Compound	Functional	Remark	Hole barrier from the first layer into the second [eV]
ZnSTe (Te fraction 0.5625)/ZnSeTe (Te fraction 0.8125) heterojunction grown on InP(110)	ML-HSE06 + SOC	this method failed a lab check	-0.3
InGaAs (In fraction 0.5)/GaAsSb (Sb fraction 0.6875) heterojunction grown on GaAs(001)	ML-HSE06 + SOC	this method failed a lab check	-0.7
In₀.₂₅Ga₀.₇₅As₀.₃₇₅P₀.₆₂₅/GaAs heterojunction grown on GaP(110)	ML-HSE06 + SOC	this method failed a lab check	-0.3
InGaAs (In fraction 0.3125)/SiGe (Ge fraction 0.84375) heterojunction grown on GaAs(001)	ML-HSE06 + SOC	this method failed a lab check	-0.3
In₀.₈₁₂₅Al₀.₁₈₇₅As₀.₈₁₂₅Sb₀.₁₈₇₅/MgSTe (Te fraction 0.5) heterojunction grown on GaSb(001)	ML-HSE06 + SOC	this method failed a lab check	1.1
GaAs0.125Sb0.875/ZnTe on Zn0.25Cd0.75Se(001)	ML-HSE06 + SOC	this method failed a lab check	0.7
GeSn (Sn fraction 0.03125)/ZnCdS (Zn fraction 0.1875) heterojunction grown on Ge(001)	ML-HSE06 + SOC	this method failed a lab check	2.0
In₀.₅₆₂₅Al₀.₀₆₂₅Ga₀.₃₇₅As/InAsP (P fraction 0.75) heterojunction grown on InAs(001)	ML-HSE06 + SOC	this method failed a lab check	0.3